ML estimates for possibly hypothetical materials.

crystal & space group & theory & static k value \\
\hline
Ag2CdSiSeS3 & Cm & ML-r²SCANh & 8.9 \\
C14H12N2O3 & C2 & ML-r²SCAN+U, with HSE06's ε∞ & 4.00 \\
barium nickel oxide (BaNiO2) & Pnma & ML-r²SCANh & 12.9 \\
lutetium magnesium chromium sulfide (Lu3Mg2CrS8) & R-3m & ML-r²SCAN and r²SCAN+rVV10 & 11.2 \\
Si2O3F2 & R-3m & ML-r²SCAN+U and HSE06 & 3.83 \\
strontium beryllium tin sulfide (SrBeSnS4) & Ccce & ML-r²SCAN+rVV10 & 10.3 \\
copper gallium tungsten selenide (CuGaW2Se4) & P-6m2 & ML-r²SCAN and PBEsol+U & 18.0 \\
barium bismuth oxide (Ba4Bi2O) & I4mm & ML-r²SCAN and r²SCAN+rVV10 & 24.7 \\
Ba8Zr2Ti3Si3O24 & P-1 & ML-r²SCAN & 28.2 \\
potassium bismuth molybdenum oxide (KBiMo2O8) & P-3m1 & ML-r²SCAN & 12.6 \\
Na6MnIn2Sb2Te10 & C2 & ML-r²SCAN and r²SCAN+rVV10 & 22.7 \\
tin titanium oxide (SnTi2O6) & Pbcn & ML-HSE06 & 35.3 \\
Ba2ThO4 & P6422 & ML-r²SCAN & 19.2 \\
MgAlBO4 & Pnma & ML-PBEsol+U & 8.4 \\
Ti2I2BrCl & Cm & ML-r²SCAN+U+rVV10 and HSE06 & 5.88 \\
manganese scandium oxide (Mn3ScO6) & Ia-3 & ML-r²SCAN, with HSE06's ε∞ & 15.0 \\
lithium calcium tin telluride (Li2CaSn2Te4) & R-3m & ML-r²SCAN+rVV10 & 48.9 \\
lutetium gallium oxide (LuGaO3) & P6_3cm & ML-HSE06 & 12.2 \\
LaYZn2As2O2 & P4mm & ML-r²SCAN & 25.5 \\
B2SiO5 & P2_1/c & ML-PBE0 & 5.43 \\
rubidium sodium tantalum telluride (Rb2NaTaTe4) & Fddd & ML-HSEsol & 7.6 \\
LiNdGeO4 & Pbcn & ML-r²SCAN & 12.0 \\
MgGe4O9 & C2/m & ML-r²SCAN & 10.2 \\
Sr2SiSe2S2 & Ama2 & ML-r²SCAN and r²SCAN+rVV10 & 10.2 \\